Pt3SnS7 (platinum tin sulfide) (P21/m); ML-DFT-r2SCAN; F_vib including zero-point energy at 100 K 40.2 meV atom⁻¹
Lu6Si4MoO18 (Cc); ML-DFT-r2SCAN; F_vib including zero-point energy at 100 K 75.6 meV atom⁻¹
SrV2O5 (strontium vanadium oxide) (Cccm); ML-r²SCAN+U; F_vib including zero-point energy at 100 K 68.9 meV atom⁻¹
Sr8VSb2O7 (R-3c); ML-DFT-r2SCAN; F_vib including zero-point energy at 100 K 36.4 meV atom⁻¹
MgZnSeO (P21); ML-r²SCAN+rVV10; F_vib including zero-point energy at 100 K 44.9 meV atom⁻¹
potassium hexatitanate (C2/m); ML-DFT-r2SCAN; F_vib including zero-point energy at 100 K 67.8 meV atom⁻¹
Ba3Fe2O5Br2 (I4/mmm); ML-r²SCAN+U+rVV10; F_vib including zero-point energy at 100 K 39.6 meV atom⁻¹
RaMgSb2P2O12 (R-3m); ML-DFT-r2SCAN; F_vib including zero-point energy at 100 K 83.6 meV atom⁻¹
RbZr2Sn2Br13Cl2 (R-3m); ML-r²SCAN+rVV10; F_vib including zero-point energy at 100 K 9.2 meV atom⁻¹
AlIn4Te8 (aluminum indium telluride) (F-43m); ML-DFT-r2SCAN; F_vib including zero-point energy at 100 K 8.9 meV atom⁻¹
Na2Ca3Lu3AgO9 (Pmm2); ML-DFT-r2SCAN; F_vib including zero-point energy at 100 K 49.3 meV atom⁻¹
ZrWO4 (zirconium tungsten oxide) (P21/c); ML-DFT-r2SCAN; F_vib including zero-point energy at 100 K 65.1 meV atom⁻¹
Sr11In2Bi6P2 (P21); ML-r²SCAN+rVV10; F_vib including zero-point energy at 100 K 8.6 meV atom⁻¹
Tl2PbO4 (thallium lead oxide) (Fd-3m); ML-DFT-r2SCAN; F_vib including zero-point energy at 100 K 38.0 meV atom⁻¹
Zr3Te (zirconium telluride) (Pm-3n); ML-DFT-r2SCAN; F_vib including zero-point energy at 100 K 19.7 meV atom⁻¹
Y2Mo2AuSe5S2 (P21); ML-DFT-r2SCAN; F_vib including zero-point energy at 100 K 26.7 meV atom⁻¹
KLa3(SeO4)2(OH)6 (R-3m); ML-r²SCAN+U; F_vib including zero-point energy at 100 K 116.7 meV atom⁻¹
BaBeCd2O4 (barium beryllium cadmium oxide) (P1); ML-DFT-r2SCAN; F_vib including zero-point energy at 100 K 56.3 meV atom⁻¹
Li3SnP7 (P21/m); ML-DFT-r2SCAN; F_vib including zero-point energy at 100 K 47.3 meV atom⁻¹
LiLuPd2O4 (lithium lutetium palladium oxide) (P4/nmm); ML-DFT-r2SCAN; F_vib including zero-point energy at 100 K 61.6 meV atom⁻¹
BaNi3O4 (barium nickel oxide) (Pm-3n); ML-r²SCAN+U; F_vib including zero-point energy at 100 K 61.0 meV atom⁻¹
LaSi2Te4 (I41/a); ML-DFT-r2SCAN; F_vib including zero-point energy at 100 K 18.8 meV atom⁻¹
GaSbS (R-3); ML-r²SCAN+rVV10; F_vib including zero-point energy at 100 K 26.5 meV atom⁻¹
K4RbNa3Lu4P4O20 (P4/nmm); ML-DFT-r2SCAN; F_vib including zero-point energy at 100 K 68.4 meV atom⁻¹